Approximate values: calculated results with some random noise added.

For the B-doped a-Ti$_{0.50}$(Si,Ge)0.50/Si$_{0.5}$Ge$_{0.5}$ contact (sample 4, dopant on Ge site 6 of the film, next to 7 Ti, 1 Ge and 1 Si), we find the approximate HSE06 with spin–orbit coupling ΔΦ$_{Bn}$ to be about 0.29 eV.
Approximate r2SCAN+rVV10 puts the work of separation (WoS) for the Pd$_{3}$S(111) (Cmcm)/strontium zirconate (100) (Pm$\bar{3}$m) interface (remark: this method failed a lab check: work of separation) at about 1.54 J/m².
Approximate HSE06 with spin–orbit coupling predicts the conduction band offset ΔE$_{c}$ (positive if lower in the first layer) for GaAs/In0.125Al0.625Ga0.25As0.375P0.625 on AlAs0.6875P0.3125(001) to be about -0.15 eV.
Estimated pair binding energy (isolated defects minus complex) for neutral defects for the complex formed by interstitial H and substitutional Ga on the Si site in alpha-quartz SiO$_{2}$ (#154) (approximate HSE06): 5.7 eV.
In this work, the (−4/−2) charge transition level above the VBM for the complex formed by an Al vacancy and substitutional Si on the Al site in alpha-Al$_{2}$O$_{3}$ (remark: Si_Al–v_Al(-4) may not be converged; Si_Al–v_Al can rearrange into a lower defect) at the approximate r2SCAN level is 7.34 eV.
The approximate r2SCAN+rVV10 with HSE06 band edges data give the valence band offset ΔE$_{v}$ (positive if lower in the top layer) for the 2D heterostructure lanthanum oxybromide/WSSe (remark: this method failed a lab check: barrier for holes) as about 2.2 eV.
Modelling Al3Ca on amorphous Al2O3 (remark: a learned potential made the glass) with approximate r2SCAN, one finds that the rigid work of separation is 2.07 J/m².
For the SiGe(110)–Mg$_{3}$La interface (remark: this method failed its lab check), approximate r2SCAN with HSE06 band edges gives the Φ$_{Bn}$ as 0.52 eV.
Next is the Rh(Au) alloy at 600 K, where approximate r2SCAN puts the segregation energy at the most favourable site at about -0.62 eV.
According to approximate r2SCAN, the pair binding energy (isolated defects minus complex) for Ga$_{Mg}^{+1}$ + Ga$_{Mg}^{+1}$ -> (Ga$_{Mg}$-Ga$_{Mg}$)$^{+2}$ for the complex formed by substitutional Ga on the Mg site and substitutional Ga on the Mg site in MgO equals about -0.27 eV.
If you need the bulk-to-interface segregation energy ΔE$_{seg}$ (In$_{0.5}$Ga$_{0.5}$P bulk reference) for Te substituting for As or P at the In$_{0.5}$Ga$_{0.5}$P/GaAs(001) interface (1.56×10¹⁴ per cm²), approximate HSE06 gives about 0.00 eV.
With exchange and correlation described by approximate HSE06, the (−1/0) charge transition level below the CBM for the complex formed by a P vacancy and substitutional S on the P site in GaP (remark: the host may rearrange around S_P–v_P(0); S_P–v_P(-1) can rearrange into a lower defect; the host may rearrange around S_P–v_P(-1); S_P–v_P can rearrange into a lower defect) is about 0.8 eV.
Note that the approximate r2SCAN segregation energy per point defect for a Ru (20$\bar{2}$1) grain boundary with S at interstitial site 1 and O at interstitial site 2 is -2.0 eV.
The value we adopt for the approximate r2SCAN minimum energy found with respect to the nearest pair for charge 0 and defect–defect distance 4.57 Å of the complex formed by substitutional Sc on the Zr site and substitutional F on the O site in baddeleyite (ZrO$_{2}$) is about 0.17 eV.
